Rough figures, taken from calculations and perturbed at random

approximate HSE06 hybrid DFT gives the In_Hf-La_Hf associate in monoclinic HfO₂ (P2₁/c) an E_bind (isolated defects minus complex) for (In_Hf–La_Hf) (q = -2) from In_Hf (q = -1) + La_Hf (q = -1) of -0.5 eV.

approximate HSE06 hybrid DFT gives the Ge_Al-V_Al associate in AlN (remark: v_Al can rearrange into a lower defect) an E_bind (isolated defects minus complex) for neutral defects of 4.39 eV.

approximate HSE06 hybrid DFT predicts that Ge on Ga's site next to In on Ga's site in wurtzite GaN (P63mc) has an E_bind (isolated defects minus complex) for (Ge_Ga–In_Ga) (q = +1) from Ge_Ga (q = +1) + In_Ga (q = 0) of -0.43 eV.